# Machine-learning estimates for real and hypothetical materials (not calculations)

[ML-r2SCAN with HSE06 band edges] TiGeO4 (space group Cmmm), Cl on O's site, in the growth that favours it most (remark: further charges may be stable): defect formation energy at mid-gap = 1.75 eV
[an ML model of the study of a defect (r2SCAN, against HSE06's band edges)] ordered Sn0.75Ge0.25O2 (space group Immm, no. 71), H interstitial (H_i) (remark: further charges may be stable): defect formation energy E_f (E_F at midgap, most favorable chemical potentials) = -0.49 eV
[ML-r2SCAN+rVV10 with HSE06 band edges] aluminum sulfide (Al2S3) (space group I-42d, no. 122), S-site Sn (SnS), in the growth that favours it most (remark: further charges may be stable): defect formation energy at mid-gap = 2.16 eV
[ML-r2SCAN with HSE06 band edges] CuBSe2 (space group Pna2_1, no. 33), Se-site Ni (NiSe), in the growth that favours it most (remark: further charges may be stable): defect formation energy at mid-gap = 1.94 eV
[ML-r2SCAN+rVV10 with HSE06 band edges] Ge4Se9 (space group Pca2_1, no. 29), Se-site As (AsSe), in the growth that favours it most (remark: further charges may be stable): defect formation energy at mid-gap = 1.43 eV
[ML-r2SCAN+rVV10 with HSE06 band edges] SrIn2Se4 (space group Fddd, no. 70), Se-site As (AsSe), in the growth that favours it most (remark: further charges may be stable): defect formation energy at mid-gap = 1.17 eV
[ML-r2SCAN with HSE06 band edges] Bi2SeS2 (space group R-3m, no. 166), Bi-site vacancy (VBi), in the growth that favours it most (remark: further charges may be stable): defect formation energy at mid-gap = 1.35 eV
[ML-r2SCAN with HSE06 band edges] ordered ZnGe0.5Si0.5P2 (space group I-4, no. 82), Ge-site Al (AlGe), in the growth that favours it most (remark: further charges may be stable): defect formation energy at mid-gap = -0.04 eV
[an ML model of the study of a defect (r2SCAN, against HSE06's band edges)] Ca2ZrO4 (space group I4/mmm, no. 139), H interstitial (H_i) (remark: further charges may be stable): defect formation energy E_f (E_F at midgap, most favorable chemical potentials) = 0.58 eV
[ML-r2SCAN+rVV10 with HSE06 band edges] CaYCuTeSe2 (space group Cmcm, no. 63), Se-site Sb (SbSe), in the growth that favours it most (remark: further charges may be stable): defect formation energy at mid-gap = 1.47 eV
[ML-r2SCAN with HSE06 band edges] YZn(PO4)(SO4) (space group I-4m2), interstitial S, in the growth that favours it most (remark: further charges may be stable): defect formation energy at mid-gap = 5.20 eV
[an ML model of the study of a defect (r2SCAN, against HSE06's band edges)] Dy9H11S8 (space group R-3m, no. 166), F interstitial (F_i) (remark: further charges may be stable): defect formation energy E_f (E_F at midgap, most favorable chemical potentials) = 1.93 eV